Estimates, from a fitted model

For each compound: ML-estimated melting temperature [K]; ML-estimated thermal conductivity [W/(m K)]; ML-estimated maximum zone-centre phonon frequency [wavenumbers]
DyMg₆: 970 33.5 287
Rb₈SiO₆: 990 0.83 670
TlCl₃: 440 0.77 330
Cs3Zn11: 690 15.4 188
B₆Pd: 1800 38.5 1100
Si₂Ni₂Sn₃: 990 41.1 333
SmGa₂Ni₂: 1400 19.8 244
PCuSe₀.₆S₁.₄: 790 1.59 476